{"formula": "TmCrIO6", "sg": "P42/mmc", "xc": "ML-r2SCAN+U", "hole mass [m_e]": 7.0}
{"formula": "Cs2PaOI5", "sg": "I4mm", "xc": "ML-r2SCAN+rVV10", "hole mass [m_e]": 1.45}
{"formula": "CaHfSc3H3O9", "sg": "R3", "xc": "ML-r2SCAN meta-GGA", "hole mass [m_e]": 4.7}
{"formula": "La6MnZnSn2S15", "sg": "R3", "xc": "ML-r2SCAN+D4, without spin-orbit coupling, averaged at 300 K, over all directions", "mean hole mass [mₑ]": 5.1}
{"formula": "Be3Si6PN9O4", "sg": "P4212", "xc": "ML-r2SCAN+rVV10", "hole mass [m_e]": 1.70}
{"formula": "La3Sc9Ge4S8N12", "sg": "P-1", "xc": "ML-r2SCAN meta-GGA", "hole mass [m_e]": 1.14}
{"formula": "BaNi(SeO3)2", "sg": "P21/c", "xc": "ML-r2SCAN meta-GGA", "hole mass [m_e]": 8.5}
{"formula": "Mn13Si2I24", "sg": "P-3", "xc": "ML-r2SCAN+U+rVV10", "hole mass [m_e]": 2.64}
{"formula": "Sr4V6O19", "sg": "P-1", "xc": "ML-r2SCAN meta-GGA", "hole mass [m_e]": 12.5}
{"formula": "CsTaWO6", "sg": "Imma", "xc": "ML-r2SCAN meta-GGA", "hole mass [m_e]": 2.50}
{"formula": "In4GeSe4", "sg": "Cc", "xc": "ML-r2SCAN+rVV10", "hole mass [m_e]": 0.88}
{"formula": "KAgHgTe2", "sg": "P21", "xc": "ML-r2SCAN+rVV10", "hole mass [m_e]": 0.67}
{"formula": "KBa6Li2AcSb6", "sg": "Pmn21", "xc": "ML-r2SCAN+rVV10", "hole mass [m_e]": 0.53}
{"formula": "CsRb2CdCl5", "sg": "I4/mcm", "xc": "ML-r2SCAN+rVV10", "hole mass [m_e]": 4.5}
{"formula": "ZnFe(PO4)F2", "sg": "P21/c", "xc": "ML-r2SCAN+U", "hole mass [m_e]": 5.1}
{"formula": "Fe6AgP3O16", "sg": "Pc", "xc": "ML-r2SCAN+U", "hole mass [m_e]": 26.0}
{"formula": "C14H13CuAs5O2", "sg": "P-1", "xc": "ML-r2SCAN+rVV10", "hole mass [m_e]": 7.7}
{"formula": "SrCdSbH", "sg": "P4/nmm", "xc": "ML-r2SCAN+rVV10", "hole mass [m_e]": 0.37}
{"formula": "Ba2Cu2NiF12", "sg": "P-1", "xc": "ML-r2SCAN+U", "hole mass [m_e]": 6.7}
{"formula": "CsTlUBr6", "sg": "P-31c", "xc": "ML-r2SCAN+U+rVV10", "hole mass [m_e]": 11.6}
{"formula": "SrMoSe4", "sg": "P42", "xc": "ML-r2SCAN meta-GGA", "hole mass [m_e]": 1.35}
{"formula": "RaBr2F8", "sg": "I-4", "xc": "ML-r2SCAN meta-GGA", "hole mass [m_e]": 18.1}
{"formula": "CsCoHfS3", "sg": "P21/m", "xc": "ML-r2SCAN meta-GGA", "hole mass [m_e]": 4.7}
{"formula": "LuI3O6(SeO3)2", "sg": "P-3m1", "xc": "ML-r2SCAN meta-GGA", "hole mass [m_e]": 5.1}